Estimates, from a fitted model

Columns: ML-estimated band gap [electronvolts]; ML-estimated high-frequency dielectric constant; ML-estimated Debye temperature [K]; ML-estimated shear modulus [gigapascals]
Cd4SiTe6, 1.5 8 158 14.3
rubidium manganese bismuth sulfide Rb3Mn2Bi3S10, 1.3 6.2 171 12.7
iron manganese oxide FeMnO2, 2.7 5.0 457 51
RbC3S5, 2.8 4.1 187 6.1
VHO2, 1.5 4.6 592 68
KSmGeS4, 3.1 4.9 224 14.9
FeSe1.6S0.4, 0.9 16 456 99
SbCl1.5Br3.5, 2.3 4.1 111 4.49
sodium ytterbium cerium oxide Na3Yb2CeO6, 3.9 3.5 397 51
P1.9Zr0.1Pt [Pa-3, no. 205], 0.57 19 449 116
Eu2CoGe2S6O, 2.0 5.3 262 23.8
aluminum rubidium selenide Al1.8Rb0.2Se2.01, 2.5 5.6 227 16.3
lutetium bismuth nitride Lu0.17Bi0.83N, 0.9 11 240 42.8
Rb2Mg5N2F6, 5.6 2.4 501 49.4
ErGe2KS6, 2.8 5.0 233 15.7
CuMg2GaTe4, 1.8 6.6 210 17.3
rubidium tungsten indium oxide RbW2InO6, 1.3 5.1 349 61
Al4SiC3.95Os0.05, 2.4 6.9 806 116
BaTe2Ni, 0.28 11 194 18.0
In1.8Cr0.2SiPbSe6, 1.7 7.8 176 14.9
Cr0.28Ga1.72O3, 3.9 3.7 563 81
ScH11Se2O13, 5.5 2.5 325 11.4
Dy2Sn1.98Ge0.02O7, 4.8 4.0 502 97
Tl2AgAs3Se6, 1.4 11 153 11.6